A fitted model's guesses for known or invented materials.

Co9 La2 Sc1 (space group R-3m); ML-r2SCAN; highest plasma frequency: 2.8 eV
Be1 Cd1 S4 Zn2 (space group I-42m), Pm on the Zn site (Pm_Zn), in the growth regime where the defect forms most readily; ML-r²SCAN with HSE06 band edges (remark: further charges may be stable); formation energy with Fermi level at valence band top (charge +1): -0.3 eV
lithium niobate (11−20) (lithium niobate structure)–CuAu(101) interface; ML-r²SCAN+rVV10 (remark: this method failed a lab check); work of adhesion (at most twice the metal's surface energy): 0.8 J/m²
F6 Li1 Pd1 (space group R-3); ML-r2SCAN; cohesive energy: 3.2 eV/atom
La1 Sn5 Sr4 (space group P4/mmm); ML-r2SCAN; volume: 33 Å³/atom
As4 Cu2 Mn2 Sr3 (space group P-3m1); ML-r²SCAN shifted to the HSE06 gap; refractive index at 589 nm (across c): 4.1
Mg1 Se2 (space group Pa-3), I on the Se site (I_Se), in the growth regime where the defect forms most readily; ML-r²SCAN with HSE06 band edges (remark: further charges may be stable); formation energy with Fermi level at valence band top (charge 0): 2.1 eV
Ag4 Ge1 Sb3 Sr2 (space group P-4m2); ML-r²SCAN+rVV10; states at Fermi level with spin-orbit coupling: 0.30 per eV per atom
Co3 In2 Zr2 (space group R-3m); ML-r2SCAN; interband ε2 (2 eV): 20
Ba2 O4 V1 (space group P2_1/c); ML-r²SCAN+U; volume: 17 Å³/atom
Ba1 Ni2 (space group Imma); ML-r2SCAN; vibrational free energy (200 K): -9 meV/atom
Ga7 H9 N1 (space group Fdd2); ML-r²SCAN+rVV10; electron density of states mass: 2.1 m_e
FeAu4Mg5 (space group P4/mmm); ML-r2SCAN; bulk over shear modulus: 2.6
selenium trioxide (space group Pnna), temp. 300 K; ML-r2SCAN; four phonon percent of heat carrying phonons scattering: 14
Ca15Ti2Nb2Ga31 (space group P-6m2); ML-r2SCAN; width of hyperbolic range: 0.00 eV
Cu2 Hf1 O20 Si8 (space group I422); ML-r2SCAN; density: 3.4 g/cm³